# Estimates from a network trained on simulations for known or invented materials (not first-principles results)

With ML-r²SCAN with HSE06 band edges, we obtain for Ni2Ga3 on CdZnTe2(110) (remark: this method failed a lab check) an E_c − E_F at the interface of 0.59 eV. Calculations on gadolinium disilicide/cadmium selenide (0001) with ML-r²SCAN with HSE06 band edges (remark: this method failed a lab check; 4f levels left out) yield an E_c − E_F at the interface of -0.40 eV. With ML-r²SCAN with HSE06 band edges, we obtain for IrGa on Si(001) (remark: this method failed a lab check) an E_c − E_F at the interface of 0.64 eV. Calculations on tungsten carbide/AlGaSb2(001) with ML-r²SCAN with HSE06 band edges (remark: this method failed a lab check) yield an E_c − E_F at the interface of 0.44 eV. Calculations on TaNi2/zinc oxide (10-10) with ML-r²SCAN with HSE06 band edges (remark: this method failed a lab check) yield an E_c − E_F at the interface of -0.16 eV. With ML-r²SCAN with HSE06 band edges, we obtain for NbS on SiGe(110) (remark: this method failed a lab check) an E_c − E_F at the interface of 0.52 eV. Calculations on La3Se4/β-Ga2O3(-201) with ML-r²SCAN with HSE06 band edges (remark: this method failed a lab check) yield an E_c − E_F at the interface of -0.23 eV. Calculations on Au2Ga on InP(001) with ML-r²SCAN with HSE06 band edges (remark: this method failed a lab check) yield an E_c − E_F at the interface of 0.47 eV. Calculations on Lu5Si3/N-terminated diamond(111) with ML-r²SCAN with HSE06 band edges (remark: this method failed a lab check) yield an E_c − E_F at the interface of 1.27 eV. With ML-r²SCAN with HSE06 band edges, we obtain for Sc5Si3/6H-SiC(0001) (remark: this method failed a lab check) an E_c − E_F at the interface of 0.87 eV. With ML-r²SCAN with HSE06 band edges, we obtain for Ta5As4 on Si(111) (remark: this method failed a lab check) an E_c − E_F at the interface of 0.48 eV. Calculations on scandium phosphide/H-terminated diamond(111) with ML-r²SCAN with HSE06 band edges (remark: this method failed a lab check) yield an E_c − E_F at the interface of 4.31 eV.